These calculated values have been blurred a little, so none is exact

Within approximate HSE06, the Zr_Hf-H_i complex in monoclinic HfO2 is found to have a thermodynamic charge transition level (+1/-1) from the valence band of 3.77 eV.